Predictions of a model fitted to DFT for real and hypothetical materials:

Rh6Fe (I4/mmm)
functional: ML-r2SCAN
B0: 257 GPa

MgI2·8H2O (Cmce)
functional: ML-r²SCAN+rVV10
electron effective mass: 0.41 m_e

vanadium oxymonochloride (I4/m)
functional: ML-r²SCAN+U
predicted VBM–CBM gap: 1.03 eV

amorphous Sn84Mg16 oxide
functional: ML-r²SCAN with HSE06's shift
remark: a learned potential made the glass; this method failed a lab check
predicted Eg (Tauc): 2.38 eV

C15H9NCl2O (P-1)
functional: ML-r²SCAN+rVV10
predicted VBM–CBM gap: 2.46 eV

NaLiAs2S4 (P1), (110) surface
functional: ML-r2SCAN
γ_surf: 0.23 J m-2

amorphous Al58B22Si20 oxide
functional: ML-r²SCAN+rVV10
remark: a learned potential made the glass
Young modulus: 99 GPa

UPdSrO6 (Cm), for T = 300 K
functional: ML-r2SCAN
κL (isotopically pure): 4.9 W/m-K